Machine-learning estimates, not calculations

surrogate r2SCAN+rVV10 gives Ag₂BaSnS₄(001) [I222] covered by Mn₂Au(001) [I4/mmm] (remark: this method failed a lab check: work of separation) a work of separation of 1.87 J/m². surrogate r2SCAN+rVV10 predicts that Fm-3m LaSe(100) on P63/mmc MnTe(0001) (remark: this method failed a lab check: work of separation) has a work of separation of 0.76 J/m².